Machine-learning estimates, not calculations

P6/mmm NbB2(11-20) on P6/mmm LaCu2(10-11) by estimated r²SCAN+rVV10 => work of separation 3.2 J/m²
face-centered cubic Au(100)/cubic PbTiO3(100) interface by estimated r²SCAN+rVV10 (remark: this method failed a lab check: work of separation) => work of separation 0.9 J/m²